Estimates, from a fitted model

Columns: ML-estimated average volume per atom [Å³/atom]; ML-estimated Debye characteristic temperature [kelvin]; ML-estimated highest optical phonon frequency [cm-1]
Hg3I6TaTe2, 37, 107, 212
MnInF6, 13.8, 296, 616
Sr2VClO4, 17.1, 337, 883
MnH5C6S2N5, 13.3, 255, 3208
YTl5P12Co2O24, 15.4, 279, 1131
Al2CuOs, 13.4, 403, 389
SrZnSbF, 22, 230, 265
La4Pt3, 27, 147, 152